Machine-learning estimates, not calculations

formula	symmetry	system	method	remark	result
cuprite cuprous oxide	-	Ru_{i} diffusion, 2+ charge state	estimated HSE06	-	migration barrier 1.38 eV
gallium nitride	-	(Mn_{i}–C_{Ga}) defect complex	ML-estimated HSE06	shallow levels aren't counted	(+2/+1) CTL above the VBM 2.16 eV
alpha-alumina	R-3c	(Ni_{i}–C_{Al}) defect complex	ML-predicted HSE06	-	pairing energy for C_{Al}^{-2} + Ni_{i}^{0} ⇌ (C_{Al}–Ni_{i})^{-2} (positive means attraction) 3.39 eV
cadmium telluride	-	vacancy-assisted diffusion of substitutional fluorine on tellurium sites, 3+ charge state	ML-estimated r²SCAN	-	migration barrier 1.2 eV
monoclinic hafnium oxide	-	(Vac_{O}–As_{Hf}) defect complex	ML-estimated HSE06	-	pairing energy for As_{Hf}^{-1} + Vac_{O}^{+1} ⇌ (As_{Hf}–Vac_{O})^{0} (positive means attraction) 1.54 eV
4H-SiC	P63mc	As on Si's site next to Ca on Si's site	ML-estimated HSE06	-	pairing energy for As_{Si}^{+1} + Ca_{Si}^{-1} ⇌ (As_{Si}–Ca_{Si})^{0} (positive means attraction) 0.61 eV
alpha-quartz germanium dioxide	P3_121	(S_{O}–Ag_{Ge}) defect complex	ML-predicted HSE06	-	pairing energy for Ag_{Ge}^{-2} + S_{O}^{0} ⇌ (Ag_{Ge}–S_{O})^{-2} (positive means attraction) 1.7 eV
zircon-type ZrSiO4	-	vacancy-assisted diffusion of substitutional sulfur on oxygen sites, neutral charge state	ML-r²SCAN	-	migration barrier 4.01 eV
indium phosphide	-	Al_{i} diffusion, 1+ charge state	estimated r²SCAN	-	migration barrier 1.23 eV
monoclinic ZrO2	P21/c	Ge on Zr's site next to Na on Zr's site	estimated HSE06	shallow levels aren't counted	(0/-1) CTL above the VBM 0.72 eV
gallium arsenide	-	(F_{As}–B_{Ga}) defect complex	ML-HSE06	shallow levels aren't counted	(+2/0) CTL above the VBM 0.69 eV
boron nitride	F-43m	(Mn_{i}–Si_{B}) defect complex	ML-HSE06	-	pairing energy for Fermi energy at the conduction band edge (positive means attraction) 1.73 eV
beta-gallium oxide	-	(H_{i}–Co_{i}) defect complex	ML-HSE06	shallow levels aren't counted	(+3/+2) CTL above the VBM 2.08 eV
diamond-cubic carbon	-	Y_{i} diffusion, 1+ charge state	estimated r²SCAN	-	migration barrier 2.95 eV
aluminum nitride	-	(In_{Al}–C_{N}) defect complex	ML-HSE06	-	pairing energy for C_{N}^{+3} + In_{Al}^{0} ⇌ (C_{N}–In_{Al})^{+3} (positive means attraction) 0.92 eV
ordered zinc blende GaInAs2	-	B_{i} diffusion, 1- charge state	surrogate r²SCAN	-	migration barrier 0.99 eV
cubic boron arsenide	F-43m	(Vac_{As}–Mg_{B}) defect complex	surrogate HSE06	shallow levels aren't counted	(0/-1) CTL above the VBM 1.11 eV
gallium phosphide	-	(Ti_{Ga}–Be_{Ga}) defect complex	ML-predicted HSE06	-	pairing energy for Be_{Ga}^{-1} + Ti_{Ga}^{+1} ⇌ (Be_{Ga}–Ti_{Ga})^{0} (positive means attraction) 0.38 eV
tetragonal SrTiO3	I4/mcm	Zr on Sr's site next to interstitial H	ML-predicted HSE06	shallow levels aren't counted	(+3/+1) CTL below the CBM 0.17 eV
zinc-blende GaSb	F-43m	interstitial Cl next to interstitial Cr	ML-estimated HSE06	shallow levels aren't counted	(+2/+1) CTL above the VBM 0.01 eV
2H-tungsten disulfide	-	(P_{S}–Be_{W}) defect complex	estimated HSE06	-	pairing energy for Fermi energy at the valence band edge (positive means attraction) 1.13 eV
alpha-quartz SiO2	P3221	S on O's site next to Se on O's site	ML-HSE06	-	pairing energy for S_{O}^{0} + Se_{O}^{0} ⇌ (S_{O}–Se_{O})^{0} (positive means attraction) 0.14 eV
silicon	-	(Li_{i}–Co_{i}) defect complex	surrogate HSE06	-	pairing energy for neutral defects (positive means attraction) 0.27 eV
c-indium oxide	-	(Y_{In}–Ta_{In}) defect complex	estimated HSE06	-	pairing energy for Ta_{In}^{+2} + Y_{In}^{0} ⇌ (Ta_{In}–Y_{In})^{+2} (positive means attraction) 0.12 eV
bixbyite scandium oxide	-	(Co_{i}–Nb_{Sc}) defect complex	ML-estimated HSE06	-	pairing energy for Nb_{Sc}^{-1} + Co_{i}^{-1} ⇌ (Nb_{Sc}–Co_{i})^{-2} (positive means attraction) 0.81 eV
zinc oxide	-	(N_{i}–Sc_{Zn}) defect complex	estimated HSE06	-	pairing energy for Fermi energy at mid-gap (positive means attraction) 0.6 eV
gold	-	vacancy-assisted diffusion of substitutional sulfur on gold sites	surrogate r²SCAN	-	migration barrier 0.5 eV
rutile titanium dioxide	-	Cr_{i} diffusion, 1+ charge state	ML-estimated r²SCAN	-	migration barrier 1.24 eV
fluorite ceria	-	(K_{i}–W_{Ce}) defect complex	ML-predicted HSE06	-	pairing energy for W_{Ce}^{+1} + K_{i}^{+1} ⇌ (W_{Ce}–K_{i})^{+2} (positive means attraction) 0.23 eV
cubic yttrium oxide	-	(Sc_{Y}–N_{O}) defect complex	ML-predicted HSE06	-	pairing energy for N_{O}^{+2} + Sc_{Y}^{0} ⇌ (N_{O}–Sc_{Y})^{+2} (positive means attraction) 0.62 eV